crystal & method & minimum atom–atom distance between film and substrate [angstrom] \\
\hline
Pt3Si(110) [C2/m] on AlAs(110) [F-43m] & ML-r2SCAN+rVV10 & 2.35 \\
P63/mmc Lu(10-11) on Fm-3m CoSi2(110) & ML-r2SCAN+rVV10 & 2.59 \\
MgTiO3(01-12) [R-3] on Ca2SnO4(111) [Pbam] & ML-r2SCAN+rVV10 & 1.91 \\
BaF2(110) [Fm-3m] on TaON(100) [P2_1/c] & ML-r2SCAN+rVV10 & 2.05 \\
TiC(100) [Fm-3m] on GaSb(110) [F-43m] & ML-r2SCAN+rVV10 & 1.99 \\
V2AlC(0001) [P6_3/mmc] on BaSnO3(110) [Pm-3m], coincidence cell 2 & ML-r2SCAN+rVV10 & 1.89 \\
CdBr2(0001) [P6_3mc] [4H polytype] on Si(111) [Fd-3m], coincidence cell 4 & ML-r2SCAN+rVV10 & 3.49 \\
Cu(100) [Fm-3m] on MoO3(100) [Pnma] & ML-r2SCAN+rVV10 & 1.94 \\
GeTe(100) [Fm-3m] on SrZnO2(001) [Pnma] & ML-r2SCAN+rVV10 & 1.92 \\
P63/mmc InSe(0001) on P-6m2 WC(11-20) & ML-r2SCAN+rVV10 & 2.58 \\
MoS2(0001) [P6_3/mmc] on LaPd3(100) [Pm-3m], coincidence cell 4 & ML-r2SCAN+rVV10 & 2.39 \\
YI3(0001) [R-3] on Ba2CaWO6(101) [I4/m], coincidence cell 3 & ML-r2SCAN+rVV10 & 3.24 \\
InSe(0001) [P6_3/mmc] on In2O3(100) [Ia-3] & ML-r2SCAN+rVV10 & 2.19 \\
LuVO4(110) [I4_1/amd] on NdVO4(110) [I4_1/amd], coincidence cell 2 & ML-r2SCAN+rVV10 & 2.23 \\
SrBiO3(011) [P2_1/c] on Nb5Si3(101) [I4/mcm] & ML-r2SCAN+rVV10 & 1.87 \\
HfSiS(001) [P4/nmm] on NiSb2(010) [Pnnm] & ML-r2SCAN+rVV10 & 2.96 \\